Machine-learning estimates, not calculations

Q: What does ML-estimated HSE06 hybrid DFT give for a pair made of boron substituting for silicon and niobium substituting for silicon in α-quartz silicon dioxide (P3_221)?
A: The binding energy Eb (positive = bound) for (B_Si-Nb_Si) (q = -1) formed from B_Si (q = -1) + Nb_Si (q = 0) is 0.47 eV.

Task: estimate the surrogate HSE06 hybrid DFT result for a pair made of nitrogen substituting for silicon and interstitial lithium in 4H-silicon carbide.
Answer: binding energy Eb (positive = bound) for Fermi energy at the conduction band edge 1.99 eV

Q: What does estimated HSE06 hybrid DFT give for a pair made of copper substituting for scandium and tellurium substituting for oxygen in cubic scandia?
A: The binding energy Eb (positive = bound) for (Cu_Sc-Te_O) (q = +3) formed from Cu_Sc (q = 0) + Te_O (q = +3) is 3.16 eV.

Task: estimate the estimated r2SCAN meta-GGA result for Y_i migration in ordered ferroelectric Hf0.5Zr0.5O2 (triply positive).
Answer: migration barrier 2.31 eV

Q: What does surrogate HSE06 hybrid DFT give for O on N's site next to interstitial C in beta-Si3N4 (P63/m)?
A: The binding energy Eb (positive = bound) for Fermi energy at the conduction band edge is -0.6 eV.

Task: estimate the ML-predicted HSE06 hybrid DFT result for a pair made of interstitial sodium and interstitial vanadium in ferroelectric orthorhombic hafnia.
Answer: binding energy Eb (positive = bound) for (Na_i-vanadium_i) (q = +2) formed from Na_i (q = +1) + vanadium_i (q = +1) -0.02 eV

Task: estimate the ML-estimated HSE06 hybrid DFT result for a pair made of gallium substituting for tin and interstitial cobalt in α-stannous oxide.
Answer: binding energy Eb (positive = bound) for Fermi energy at the conduction band edge 0.63 eV

Q: What does estimated HSE06 hybrid DFT give for Te migration by the interstitial mechanism in MoS2 (P63/mmc) (bulk 2H, charge 0)?
A: The migration barrier is 1.07 eV.

Q: What does ML-predicted r2SCAN meta-GGA give for V_O-mediated Se_O diffusion in tetragonal STO (doubly positive)?
A: The migration barrier is 1.17 eV.

Q: What does ML-predicted HSE06 hybrid DFT give for a pair made of substitutional titanium and interstitial copper in carbon (Fd-3m)?
A: The binding energy Eb (positive = bound) for (Ti_C-Cu_i) (q = +1) formed from Ti_C (q = 0) + Cu_i (q = +1) is 0.79 eV.

Q: What does ML-predicted HSE06 hybrid DFT give for interstitial vanadium diffusion in aluminum nitride (singly positive)?
A: The migration barrier is 2.4 eV.

Task: estimate the ML-HSE06 hybrid DFT result for a pair made of carbon substituting for oxygen and scandium substituting for indium in bixbyite indium(III) oxide (Ia-3) (remark: shallow levels aren't counted).
Answer: (+6/+4) thermodynamic transition level above the valence band edge 1.49 eV

Q: What does estimated HSE06 hybrid DFT give for a pair made of germanium substituting for zirconium and interstitial iron in m-zirconium dioxide?
A: The binding energy Eb (positive = bound) for (Ge_Zr-Fe_i) (q = +4) formed from Ge_Zr (q = +1) + Fe_i (q = +3) is 0.37 eV.

Task: estimate the ML-HSE06 hybrid DFT result for F on N's site next to interstitial Be in wurtzite GaN (P63mc) (remark: shallow levels aren't counted).
Answer: (+2/0) thermodynamic transition level above the valence band edge 2.94 eV

Task: estimate the ML-r2SCAN meta-GGA result for As migration by the vacancy mechanism in La2O3 (P-3m1) (hexagonal, on O's site, paired with a vacancy of O, charge -1).
Answer: migration barrier 2.84 eV

Task: estimate the ML-HSE06 hybrid DFT result for V_O-mediated P_O diffusion in corundum aluminum oxide (singly negative).
Answer: migration barrier 4.89 eV

Task: estimate the ML-estimated HSE06 hybrid DFT result for a pair made of silver substituting for gallium and beryllium substituting for gallium in gallium(III) arsenide.
Answer: binding energy Eb (positive = bound) for (Ag_Ga-Be_Ga) (q = -3) formed from Ag_Ga (q = -2) + Be_Ga (q = -1) -0.51 eV

Task: estimate the estimated HSE06 hybrid DFT result for a pair made of interstitial nickel and interstitial oxygen in germanium.
Answer: binding energy Eb (positive = bound) for Fermi energy at the valence band edge 0.37 eV

Q: What does ML-HSE06 hybrid DFT give for La migration by the interstitial mechanism in GaSb (F-43m) (zinc-blende, charge +3)?
A: The migration barrier is 1.4 eV.

Q: What does ML-r2SCAN meta-GGA give for S_i migration in ordered zinc-blende Si0.5Ge0.5 (doubly positive)?
A: The migration barrier is 1.15 eV.

Task: estimate the ML-predicted r2SCAN meta-GGA result for Ag migration by the interstitial mechanism in Si (Fd-3m) (diamond-cubic, charge 0).
Answer: migration barrier 0.35 eV

Q: What does ML-predicted HSE06 hybrid DFT give for a pair made of molybdenum substituting for gallium and niobium substituting for gallium in beta-gallium(III) oxide (C2/m) (remark: shallow levels aren't counted)?
A: The (+1/0) thermodynamic transition level above the valence band edge is 3.65 eV.

Q: What does ML-HSE06 hybrid DFT give for F migration by the vacancy mechanism in GaP (F-43m) (zinc-blende, on P's site, paired with a vacancy of P, charge +3)?
A: The migration barrier is 2.49 eV.